Estimated by a model fitted to DFT

formula; theory; remark; result
Au(001)–Ca-terminated CaZrO3(010) interface; estimated r2SCAN+rVV10; this method failed a lab check: a work of adhesion's change between two substrates; reversible work per unit area to separate the interface into two free surfaces 1 J m⁻²
high-temperature hexagonal BaAl2O4(0001)/rhombohedral Ga2O3(0001) interface; estimated r2SCAN+rVV10; -; work per unit area to separate the interface into two free surfaces 3.48 J m⁻²
P-Ti3AlC(100)/C49 ZrSi2(010) interface; estimated r2SCAN+rVV10; -; work per unit area to separate the interface into two free surfaces 4.1 J m⁻²
hexagonal Pt2Si3(0001)/tetragonal InGaP2(100) [zincblende (110)] interface; estimated r2SCAN+rVV10; this method failed a lab check: work of separation; work per unit area to separate the interface into two free surfaces 1.29 J m⁻²
I4/mmm WSi2(110) on Fddd TiGe2(010); estimated r2SCAN+rVV10; -; work per unit area to separate the interface into two free surfaces 2.65 J m⁻²
antifluorite K2Te(110)/cubic SrTiO3(100) interface; estimated r2SCAN+rVV10; -; work per unit area to separate the interface into two free surfaces 0.66 J m⁻²
orthorhombic Sr2In2O5(100)/hexagonal InGaO3(11-20) interface; estimated r2SCAN+rVV10; -; work per unit area to separate the interface into two free surfaces 1.75 J m⁻²
Fm-3m TiC(100) on F-43m GaN(100); estimated r2SCAN+rVV10; this method failed a lab check: work of separation; work per unit area to separate the interface into two free surfaces 3.55 J m⁻²
cubic KCl(110)/M-GdNbO4(110) interface; estimated r2SCAN+rVV10; -; work per unit area to separate the interface into two free surfaces 0.96 J m⁻²
orthorhombic PtGe(011)/3C-Ag(110) interface; estimated r2SCAN+rVV10; -; work per unit area to separate the interface into two free surfaces 1.79 J m⁻²
Nb(110) on Ta2O5(111) (B-type pentoxide structure); estimated r2SCAN+rVV10; this method failed a lab check: a work of adhesion's change between two substrates; reversible work per unit area to separate the interface into two free surfaces 2.14 J m⁻²
fcc Cu(110)/rhombohedral Ba3W2O9(01-12) interface; estimated r2SCAN+rVV10; this method failed a lab check: work of separation; work per unit area to separate the interface into two free surfaces 0.76 J m⁻²
cubic Cu3Au(111)/hexagonal TiB2(0001) interface; estimated r2SCAN+rVV10; -; work per unit area to separate the interface into two free surfaces 4.33 J m⁻²
hexagonal ZrNi3(10-10)/full-Heusler Co2FeSi(110) interface; estimated r2SCAN+rVV10; -; work per unit area to separate the interface into two free surfaces 4.44 J m⁻²
P21/m Zn3Mo2O9(001) on R-3m NaYS2(0001); estimated r2SCAN+rVV10; -; work per unit area to separate the interface into two free surfaces 0.59 J m⁻²
monoclinic TaAs2(20-1)/hexagonal Tc(0001) interface; estimated r2SCAN+rVV10; -; work per unit area to separate the interface into two free surfaces 3.21 J m⁻²
rhombohedral CaPtF6(01-12)/palmierite-type Sr3V2O8(0001) interface; estimated r2SCAN+rVV10; -; work per unit area to separate the interface into two free surfaces 0.5 J m⁻²
P63/mmc Zr(0001) on I-42d AgAlSe2(103); estimated r2SCAN+rVV10; this method failed a lab check: work of separation; work per unit area to separate the interface into two free surfaces 2.5 J m⁻²
hexagonal Mg(0001)/C54 RuAl2(001) interface; estimated r2SCAN+rVV10; this method failed a lab check: work of separation; work per unit area to separate the interface into two free surfaces 2.06 J m⁻²
P63/mmc Mg(10-11) on Ccce AuSn4(001); estimated r2SCAN+rVV10; -; work per unit area to separate the interface into two free surfaces 1.3 J m⁻²
body-centered cubic V(110)/rosiaite-type PbSb2O6(10-11) interface; estimated r2SCAN+rVV10; this method failed a lab check: work of separation; work per unit area to separate the interface into two free surfaces 4 J m⁻²
cubic BeS(100)/cubic PbSe(100) interface; estimated r2SCAN+rVV10; -; work per unit area to separate the interface into two free surfaces 0.64 J m⁻²
cubic LuS(100)/orthorhombic PdGe(011) interface; estimated r2SCAN+rVV10; -; work per unit area to separate the interface into two free surfaces 1.77 J m⁻²
rhombohedral KErS2(10-14)/orthorhombic Ag5SbS4(010) interface; estimated r2SCAN+rVV10; -; work per unit area to separate the interface into two free surfaces 0.57 J m⁻²